Properties predicted by machine learning for real and hypothetical materials (not calculations).

[ML-r2SCAN] Ti5Ir3 [Cmmm, orthorhombic], neutral point defect Vac_{Ir}, Ir-rich conditions: E_form = 3.05 eV
[ML-r2SCAN] ScZn deposited on GaN (000-1): interfacial energy = -0.19 J/m^2
[ML-r2SCAN] Sb3Si2O7F3 [P2_1, monoclinic]: electron effective mass m* = 1.62 m₀
[ML-r2SCAN] YPd5Al7 [Imm2, orthorhombic], (010) surface plane: electron work function = 4.37 eV
[ML-r²SCAN+rVV10] Li3SbS3 (lithium thioantimonite) [P2_13, cubic], (100) surface plane, from the bulk band edges: ionization potential (IP) = 5.55 eV
[ML-r²SCAN+rVV10 with HSE06 band edges] R-3m RbLuS2(10-14) on R-3m Sr2NI(10-14): valence band lineup (RbLuS2 measured from Sr2NI) = -0.82 eV
[ML-r2SCAN] BaZr on amorphous ZrO2 (remark: a learned potential made the glass; this method failed a lab check): gate electrode EWF = 3.56 eV
[ML-r²SCAN+U] Nb4FeRh3O16 [Pn-3, cubic], (110) surface plane: surface energy per unit area = 1.47 J/m^2